Learned estimates of DFT results for real and hypothetical materials (not first-principles results).

When β-Al0.5In0.25Ga1.25O3/β-Al1.5In0.5O3 on β-Al0.75Ga1.25O3(001) is calculated with an ML model of a dielectric-dependent hybrid + spin-orbit coupling (remark: this method failed a lab check), the VBO (β-Al₀.₅In₀.₂₅Ga₁.₂₅O₃ − β-Al₁.₅In₀.₅O₃) is 0.30 eV.

When Ba4BiSbTe [I212121] is calculated with ML-r2SCAN+rVV10, the directionally averaged lattice thermal conductivity κ_l at 300 K for a monoisotopic composition (Peierls–Boltzmann equation, r2SCAN) is 0.90 W m-1 K-1.

We ran ML-r2SCAN with HSE06 band edges on RuGa on H-terminated diamond(111) (remark: this method failed a lab check) and found that its electron injection barrier is 4.80 eV.

We ran ML-r2SCAN+rVV10 on hexagonal CdSe (112̄0) grown on orthorhombic RuGa₂ (001) (remark: this method failed a lab check) and found that its ideal work of separation (W_sep) is 1.27 J/m².